Surrogate-model predictions for materials that may not exist (not calculations)

With ML-r2SCAN, we obtain for a-Al19.2Y17.2Sc3.6O60 (remark: a learned potential made the glass) a formation energy of -3.44 eV/atom.
With ML-r2SCAN+D3, we obtain for amorphous gallium-germanium-arsenic-selenium (22 at.% Ga, 11 at.% Ge, 29 at.% As and 38 at.% Se) (remark: a learned potential made the glass) a formation energy of -0.27 eV/atom.
Calculations on amorphous germanium-silicon-tellurium-selenium (37 at.% Ge, 15 at.% Si, 9 at.% Te and 39 at.% Se) with ML-r2SCAN+D3 (remark: a learned potential made the glass) yield a formation energy of -0.08 eV/atom.
With ML-r2SCAN, we obtain for a-Ta11.7Si8.7Y8.4Al4.7O66.4 (remark: a learned potential made the glass) a formation energy of -3.18 eV/atom.
With ML-r2SCAN, we obtain for amorphous Sr54Sb37Al9 oxide (remark: a learned potential made the glass) a formation energy of -2.63 eV/atom.
With ML-r2SCAN, we obtain for amorphous La79Sc12Se9 oxide (remark: a learned potential made the glass) a formation energy of -3.28 eV/atom.
Calculations on amorphous As92Y8 oxynitride with 12% N with ML-r2SCAN (remark: a learned potential made the glass) yield a formation energy of -1.77 eV/atom.
Calculations on amorphous Sb26Si12Se22Te40 with ML-r2SCAN+D3 (remark: a learned potential made the glass) yield a formation energy of -0.10 eV/atom.
With ML-r2SCAN, we obtain for a-La19.6Al13.5Si3.1Ta2.3O61.5 (remark: a learned potential made the glass) a formation energy of -3.43 eV/atom.
Calculations on amorphous Al77Si18Sc5 oxide with ML-r2SCAN (remark: a learned potential made the glass) yield a formation energy of -3.11 eV/atom.
With ML-r2SCAN, we obtain for amorphous Si46Y32Sc16Ti6 oxynitride with 14% N (remark: a learned potential made the glass) a formation energy of -3.07 eV/atom.
Calculations on a-Si16.7Al16Ta2.8O64.5 with ML-r2SCAN (remark: a learned potential made the glass) yield a formation energy of -2.99 eV/atom.